# Approximate values from a learned model for possibly hypothetical materials (not first-principles results)

With ML-r2SCAN+D3, we obtain for melt-quenched amorphous As73S26Se1 (remark: a learned potential made the glass) a formation energy of 0.05 eV/atom.
Calculations on P63/mmc Cr2AlC(0001) on I-42d ZnGeAs2(110) with ML-r2SCAN+rVV10 with HSE06 band edges (remark: this method failed a lab check) yield a Schottky barrier height for electrons of 0.37 eV.
Calculations on RbKZrCl3F3 [No. 147] with ML-r²SCAN yield an effective mass (holes) of 12.0 m0.
With ML-r2SCAN+rVV10, we obtain for Ca2BiAlSe5 [Cmc21] an effective mass of electrons of 0.52 m0.
With ML-r2SCAN with HSE06 band edges, we obtain for LaCu2 on CdSe(0001) (remark: this method failed a lab check) a Schottky barrier height for electrons of -0.56 eV.
Calculations on Mo3Ge on CdZnTe2(110) with ML-r²SCAN yield a γ_int of 1.60 J/m2.
Calculations on Ba2MgGa (010) [No. 63] with ML-PBEsol yield a work function φ of 2.25 eV.
With ML-r2SCAN+rVV10 with HSE06 band edges, we obtain for Fd-3m Si(100) on Pm-3m SrMnO3(100) a VBO (Si − SrMnO3) of 1.31 eV.
With ML-r²SCAN, we obtain for Vac_F^{×} in SnH2F2 [No. 4] (fluorine-rich environment) a defect formation enthalpy ΔH_f of 4.63 eV.
With ML-r2SCAN with HSE06's shift, we obtain for melt-quenched amorphous Sb22Se78 (remark: a learned potential made the glass; this method failed a lab check) an estimated Tauc optical gap of 1.21 eV.
Calculations on La11Ni4Zn9 [No. 65] with ML-r²SCAN yield an ω_p of 2.51 eV.
With ML-r²SCAN, we obtain for MoAl3Rh4 [Pm] a shear elastic modulus of 89 GPa.
With ML-r²SCAN, we obtain for MnNi8Ge2 [No. 12] a formation enthalpy of -0.16 eV/atom.
Calculations on the cubic La2Zr2O7(110)/cubic InAs(110) heterojunction with ML-r2SCAN+rVV10 with HSE06 band edges yield a VBO (La2Zr2O7 − InAs) of -2.60 eV.
Calculations on LaNb2O6 [No. 62] with ML-r²SCAN yield a formation enthalpy of -3.20 eV/atom.
Calculations on the (201) surface of ScSbS [Pnma] with ML-r²SCAN yield a surface energy of 0.48 J/m2.
With ML-r2SCAN with HSE06 band edges, we obtain for the ZnS(001)–ZrAg interface (remark: this method failed a lab check) a Schottky barrier height for electrons of 0.98 eV.
Calculations on Sr3ZrSe5 [P-6m2] with ML-HSE06 yield an estimated band gap E_g of 0.45 eV.
Calculations on TcTi/Al2O3 with ML-r²SCAN (remark: a learned potential made the glass; this method failed a lab check) yield an effective metal work function of 3.95 eV.
With ML-r²SCAN, we obtain for melt-quenched amorphous Ge0.82La0.18OxNy (N/(N+O) = 0.09) (remark: a learned potential made the glass) an estimated E_g including tail states of 3.17 eV.
With ML-r2SCAN with HSE06 band edges, we obtain for Ni_Sr in Sr4RhTaO8 [No. 65] (remark: further charges may be stable) an acceptor level (-1/0) above E_v of 2.28 eV.
Calculations on ordered Ba0.25Sr0.75TiO3 [No. 229] with ML-HSE06 yield an estimated band gap E_g of 3.38 eV.
With ML-r2SCAN+U, we obtain for Ca2CdFeSi4O12 [No. 5] (remark: without LO-TO splitting) a highest Γ-point phonon frequency of 1041 cm⁻¹.
Calculations on PrAg3O3 (11-23) [No. 148] with ML-r²SCAN (remark: 4f levels left out) yield an ionization potential (IP) of 4.89 eV.